Estimates, from a fitted model

Columns: ML-estimated highest phonon frequency [cm⁻¹]; ML-estimated Debye temperature [K]; ML-estimated formation energy [eV per atom]; ML-estimated melting point [kelvins]; ML-estimated room-temperature thermal conductivity [W/m·K]
NbAsS 390, 389, -0.9, 1608, 6.6
Y9Mo2W3Cl9O22 850, 341, -3.0, 1578, 2.2
Rb₇Mn₄Cl₁₉ 351, 172, -1.8, 737, 0.9
CuB4O10 1530, 416, -1.7, 720, 8
rhombohedral MgSr(CO₃)₂ (R3̄, No. 148) 1457, 496, -2.4, 1343, 3.3
CsAuSe₂O₈ 920, 194, -0.9, 710, 2.0
Ni₃RuSi₃ 443, 421, -0.52, 1379, 13
cubic Rb₁.₈₈K₀.₁₂ZrCl₆ (Fm3̄m, No. 225) 336, 174, -2.3, 999, 0.78